According to ML-r2SCAN with HSE06's shift, amorphous hafnium phosphorus oxynitride (P/(Hf+P) = 0.23, N/(N+O) = 0.35) (remark: a learned potential made the glass; this method failed a lab check) has an estimated Tauc gap of 3.83 eV. At the ML-r2SCAN with HSE06's shift level, amorphous La0.66B0.21Al0.13O1.5 (remark: a learned potential made the glass; this method failed a lab check) shows an estimated Tauc gap of 5.45 eV. According to ML-r2SCAN with HSE06's shift, amorphous Se0.75Zr0.16In0.09 (remark: a learned potential made the glass; this method failed a lab check) has an estimated Tauc gap of 1.50 eV. According to ML-r2SCAN with HSE06's shift, amorphous B0.75Y0.25O1.5 (remark: a learned potential made the glass; this method failed a lab check) has an estimated Tauc gap of 6.81 eV. According to ML-r2SCAN with HSE06's shift, amorphous Te0.59Ge0.29Se0.12 (remark: a learned potential made the glass; this method failed a lab check) has an estimated Tauc gap of 0.64 eV. According to ML-r2SCAN with HSE06's shift, amorphous Al0.48Zr0.42Hf0.1O1.76 (remark: a learned potential made the glass; this method failed a lab check) has an estimated Tauc gap of 5.39 eV. At the ML-r2SCAN with HSE06's shift level, amorphous Ti0.6Mg0.4O1.6 (remark: a learned potential made the glass; this method failed a lab check) shows an estimated Tauc gap of 4.25 eV. At the ML-r2SCAN with HSE06's shift level, amorphous B0.38Si0.26Al0.22Zr0.14O1.7 (remark: a learned potential made the glass; this method failed a lab check) shows an estimated Tauc gap of 5.89 eV. At the ML-r2SCAN with HSE06's shift level, amorphous hafnium zirconium silicon oxynitride (Zr/(Hf+Zr+Si) = 0.27, Si/(Hf+Zr+Si) = 0.16, N/(N+O) = 0.52) (remark: a learned potential made the glass; this method failed a lab check) shows an estimated Tauc gap of 3.27 eV. At the ML-r2SCAN with HSE06's shift level, amorphous In0.52Sn0.4Si0.08O1.74 (remark: a learned potential made the glass; this method failed a lab check) shows an estimated Tauc gap of 2.31 eV. According to ML-r2SCAN with HSE06's shift, amorphous S0.42As0.36Se0.16Sb0.06 (remark: a learned potential made the glass; this method failed a lab check) has an estimated Tauc gap of 1.78 eV. According to ML-r2SCAN with HSE06's shift, amorphous Si16Ge18Te66 (remark: a learned potential made the glass; this method failed a lab check) has an estimated Tauc gap of 0.73 eV.